Estimates, from a fitted model

# ML-estimated work function [eV]; ML-estimated volume per atom [Å³]; ML-estimated thermal conductivity [W/(m K)]
Co3Ni5 (P4/mmm, No. 123) | 4.85 10.9 141
TbSnGe | 4.15 23 18.2
CaGd | 2.88 38 18.0
CaC0.6B1.4 | 2.18 12.7 17.5
Cs0.85Tl0.15 | 1.93 93 3.21
SrTe2 | 3.86 35 1.42
Rb2NaN | 2.14 33 1.46
CuSb(TeSe3)2 | 5.31 27 0.78